Estimated by a model fitted to DFT

At the surrogate r2SCAN+rVV10 level, VB(010) on HfTe3(001) shows a work of separation W_sep of 2.28 J m⁻².
At the surrogate r2SCAN+rVV10 level, CdGeAs2(100) on PrOCl(001) shows a work of separation W_sep of 0.4 J m⁻².
At the surrogate r2SCAN+rVV10 level, hexagonal MoS2(0001) on RbHoS2(0001) shows a work of separation W_sep of 0.24 J m⁻².
According to surrogate r2SCAN+rVV10, Cu2SnTe3(010) on CuGaSe2(101) (remark: this method failed a lab check: work of separation) has a work of separation W_sep of 0.56 J m⁻².
According to surrogate r2SCAN+rVV10, Fm-3m LiH(100) on Pnma Sb2Se3(101) has a work of separation W_sep of 0.29 J m⁻².
According to surrogate r2SCAN+rVV10, Na(110) on ThRh3(100) has a work of separation W_sep of 1.7 J m⁻².
According to surrogate r2SCAN+rVV10, cubic NbN(100) on Sc4C3(100) (remark: this method failed a lab check: work of separation) has a work of separation W_sep of 3.28 J m⁻².
At the surrogate r2SCAN+rVV10 level, PrPt2(110) on CsAgO(110) (remark: this method failed a lab check: work of separation) shows a work of separation W_sep of 1.23 J m⁻².
At the surrogate r2SCAN+rVV10 level, Ni(111) on Co2Si(101) shows a work of separation W_sep of 4.57 J m⁻².
At the surrogate r2SCAN+rVV10 level, Ti3Al(0001) on Ti(10-10) shows a work of separation W_sep of 4.2 J m⁻².
At the surrogate r2SCAN+rVV10 level, Fm-3m YP(100) on P63/mmc YSF(0001) (remark: this method failed a lab check: work of separation) shows a work of separation W_sep of 1.05 J m⁻².
At the surrogate r2SCAN+rVV10 level, Cmcm Zr3AlN(010) on Pm-3m MgAg(110) shows a work of separation W_sep of 2.82 J m⁻².